Provenance: each value below was estimated by a machine-learned model emulating the named method, and none was calculated or measured. Some random noise has been added.

[ML-predicted r2SCAN+rVV10] The work of adhesion (energy per area to part the interface into relaxed surfaces, leaving the impurity where the energy is lower) for an overlayer of In(101) on Mo-terminated Mo2B(001) with 13.6 atoms of N per square nanometre at the buried interface (remark: this method has passed no lab check, and failed one on pairs that react) is 1.5 J/m^2.
The ML-predicted r2SCAN+rVV10 result for the relaxed work of separation (cost per unit area of detaching the film, with the impurity on the more favourable face) of Bi(0001) on N-terminated tungsten carbide-structured TaN(10-12) with 6.8 B atoms per square nanometre where the two meet (remark: this method has passed no lab check, and failed one on pairs that react) is 0.5 J/m^2.
Turning to the RuAl(110)/Re-terminated ReB2(0001) interface with 9.8 atoms of S per square nanometre (remark: this method has passed no lab check, and failed one on pairs that react), the ML-predicted r2SCAN+rVV10 interfacial work of separation (both surfaces relaxed, impurity retained by the one that binds it more strongly) amounts to 1.7 J/m^2.
The ML-predicted r2SCAN+rVV10 work of separation for MgO(001) covered first with H at a dose of 5.7e14 cm^-2 and then with Nb(110) (remark: this method failed a lab check: a work of adhesion's change between two substrates) is 0.6 J/m^2.
As for rutile-structured SiO2(100) coated with Mo(110), with N at a coverage of 0.60 ML at the boundary (remark: not checked against measurements), the relaxed work of separation with ML-predicted r²SCAN comes out at 0.6 J/m^2.
Entry for In(101) in contact with ScPO4(100) across an interface containing B impurities at 8.8e14 cm⁻² (remark: not checked against measurements): ML-predicted r²SCAN relaxed film-substrate work of separation = 0.3 J/m^2.
The ML-predicted r2SCAN+rVV10 functional places the relaxed work of adhesion for the Ir(111)/KCl(001) junction incorporating B at a coverage of 0.80 ML (remark: this method failed a lab check: a work of adhesion's change between two substrates) at 0.67 J/m^2.
For a layer of Ir(111) on a substrate of ZnGa2O4(001) with 6.5 atoms/nm² of N sandwiched between them (remark: this method failed a lab check: a work of adhesion's change between two substrates), ML-predicted r2SCAN+rVV10 gives the work of separation (relaxed separated slabs minus the joined interface, per unit area, with the impurity on its preferred side) as 0.7 J/m^2.
For reference, the ML-predicted r²SCAN relaxed interfacial work of separation for the Sn(100)-on-Ni2B(101) interface carrying F at a dose of 1.0e15 cm^-2 (remark: not checked against measurements) is 0.94 J/m^2.
